Estimated by a model fitted to DFT

At the ML-predicted r2SCAN+rVV10 level, the Mo₃Ge(111)/SrGa₂Te₄(010) interface (remark: this method failed a lab check: work of separation) shows an ideal work of separation (W_sep) of 1.37 J m-2.
According to ML-predicted r2SCAN+rVV10, Pm-3m CsPbBr3(110) on Pnma LaYO3(100) has an ideal work of separation (W_sep) of 0.67 J m-2.
According to ML-predicted r2SCAN+rVV10, the PtSe₂(0001)/PtF₄(110) interface (remark: this method failed a lab check: work of separation) has an ideal work of separation (W_sep) of 0.47 J m-2.
According to ML-predicted r2SCAN+rVV10, the hexagonal La(0001)/Nb₃S₄(101̄0) interface has an ideal work of separation (W_sep) of 2.15 J m-2.
According to ML-predicted r2SCAN+rVV10, the Co₂B(211)/AgScO₂(011̄2) interface (remark: this method failed a lab check: work of separation) has an ideal work of separation (W_sep) of 1.83 J m-2.
At the ML-predicted r2SCAN+rVV10 level, Fd-3m LaPt2(111) on P63mc MoN(11-20) shows an ideal work of separation (W_sep) of 3.51 J m-2.
According to ML-predicted r2SCAN+rVV10, the Nb₅Se₄(100)/CeO₂(111) interface (remark: this method failed a lab check: work of separation) has an ideal work of separation (W_sep) of 0.81 J m-2.
According to ML-predicted r2SCAN+rVV10, the RhSi(100)/LiZn(100) interface has an ideal work of separation (W_sep) of 2.19 J m-2.
According to ML-predicted r2SCAN+rVV10, Pnma Ca3AsN(100) on Fm-3m CeO2(110) has an ideal work of separation (W_sep) of 2.01 J m-2.
At the ML-predicted r2SCAN+rVV10 level, C2/m Nb6C5(11-1) on Fm-3m TaN(100) shows an ideal work of separation (W_sep) of 3.43 J m-2.
At the ML-predicted r2SCAN+rVV10 level, F-43m SiC(110) on Fm-3m KCl(100) shows an ideal work of separation (W_sep) of 0.7 J m-2.
According to ML-predicted r2SCAN+rVV10, the TmAu(110)/ZnGeN₂(010) interface (remark: this method failed a lab check: work of separation) has an ideal work of separation (W_sep) of 2.47 J m-2.